Estimates, from a fitted model

# ML-estimated volume per atom [Å³/atom]; ML-estimated bulk modulus [GPa]; ML-estimated point of fusion [K]
AsIn2Se3 | 27.5 30.5 1057
CoCsC4O4 | 19.93 24.1 865
In0.25Pb0.75 | 29.1 39.1 534
Li5ScGeS6 | 18.25 44.0 1281
KHoMoO4 | 14.15 109 1673
Ag2MnSe3 | 22.9 47.3 943
RhGdO3 | 11.63 191 2019
AlTmSrSb2O8 | 13.09 117 1684
MgN2O6 | 12.01 28.0 647
H6PbC2SO6 | 10.44 29.7 572
CoFeHo2O6 | 10.90 182 1948
NbTb2RbO6 | 14.75 112 2140
C4H5O4Cl | 10.52 11.6 345
SnK2As2 (space group Ibam) | 33.2 20.3 909
Si1.9Pt0.1N2O | 12.30 141 2061
Fe2CuBa2O6 | 14.86 92 1693
Sr2Na3C6BrN6O6 | 14.00 35.3 826
Fe2HoSi2 | 15.13 136 1824
GeMnRu | 14.04 142 1494
Ni3V2H16O16 | 8.22 52 706
Al0.55Ga0.45PO4 | 13.07 33.1 1220
Bi7MnCsSe2Br9O8 | 24.0 28.4 855
Li3P5H24O26 | 9.19 29.1 551
NaTa0.54Nb0.46O3 | 12.00 132 1784
Cs2H2PdC4N4O | 18.80 12.9 583
Na2CdSeO5 | 13.99 52 1071
Ni5As2O12 | 10.50 134 1463
PI3O | 34.7 10.1 429
WNa3H8O3F3 | 10.42 28.0 564
KP2S4C4O4Cl12 | 24.4 7.1 305
Sm0.8Pr1.2O3 | 15.51 138 2365
As2Pt3 | 16.50 178 1288